# Approximate values from a learned model (not calculations)

According to ML-r2SCAN+U, IrBi2O5 in P1, no. 1 has an energy of formation of -1.16 eV per atom. According to ML-r2SCAN+rVV10, ML TiS<sub>3</sub>/Pd(100) has a unrelaxed work of separation of 1.92 J/m². According to ML-r2SCAN, CaBeB<sub>2</sub>O<sub>5</sub> in Pnma, #62 has a hole mass of 4.5 m_e. At the ML-HSE06 level, Sr<sub>3</sub>NiZnO<sub>6</sub> in R-3c, #167 shows a mean electron mass of 5.6 electron masses. At the ML-r2SCAN+rVV10 level, tetragonal Nb<sub>3</sub>Si<sub>2</sub>(100)/cubic Si(100) (remark: this method failed a lab check) shows a work of separation of 3.18 J/m². At the ML-r2SCAN with HSE06 band edges level, Sn on Bi's site in La3BiO6 in Ia-3 (in the growth that favours it most) (remark: further charges may be stable) shows a formation energy with Fermi level in mid gap of 0.49 eV. According to an ML model of a learned potential, glassy Ta<sub>0.5</sub>La<sub>0.25</sub>Si<sub>0.25</sub>O<sub>2.12</sub> has a density of 5.96 g/cm³. At the ML-r2SCAN+rVV10 level, Au(111) on top of NaF(001) (remark: this method failed a lab check) shows a work of separation of 0.40 J/m². According to ML-r2SCAN, a (10-2) slab of AuGaSiF<sub>6</sub> in P2<sub>1</sub>/c, #14 has a surface energy of 0.21 J/m². According to ML-r2SCAN+rVV10, glassy Zr<sub>0.45</sub>Si<sub>0.26</sub>Ta<sub>0.17</sub>Al<sub>0.12</sub>O<sub>2.02</sub> (remark: a learned potential made the glass) has a formation energy of -3.29 eV/atom. At the ML-r2SCAN level, the ZnO(000-1)/HfMo<sub>2</sub> interface shows an interface energy of -3.87 J/m². At the ML-r2SCAN+rVV10 level, CsKSn2Bi2 in P3m1 (remark: without LO-TO splitting) shows a top optical phonon of 159 cm⁻¹.